Estimates for ideal, clean interfaces

We ran ML-predicted r2SCAN+rVV10 on rock-salt LuN(100) with a cubic V3Si(100) overlayer (remark: this method failed a lab check: work of separation) and found that its work of separation is 2.59 J/m².
When cubic TiCoSb(100) with a kesterite Cu2ZnGeTe4(100) overlayer is calculated with ML-predicted r2SCAN+rVV10, the work of separation is 1.5 J/m².
When tetragonal BiOI(001) with a hexagonal Co(0001) overlayer is calculated with ML-predicted r2SCAN+rVV10 (remark: this method failed a lab check: work of separation), the work of separation is 0.55 J/m².
We ran ML-predicted r2SCAN+rVV10 on 1T-PdTe2(0001) with a hexagonal Ta2GaC(0001) overlayer and found that its work of separation is 2.71 J/m².
We ran ML-predicted r2SCAN+rVV10 on Immm V3B4(001) on P63mc CdBr2(0001) [4H polytype] (remark: this method failed a lab check: work of separation) and found that its work of separation is 1 J/m².
When orthorhombic Sc2Te3(001) with a rhombohedral BaTiO3(11-20) overlayer is calculated with ML-predicted r2SCAN+rVV10, the work of separation is 1.25 J/m².
When Fm-3m Rh(100) on Im-3m Mo(111) is calculated with ML-predicted r2SCAN+rVV10, the work of separation is 5.12 J/m².
When cubic LaMg(110) with a cubic PrB6(111) overlayer is calculated with ML-predicted r2SCAN+rVV10, the work of separation is 1.93 J/m².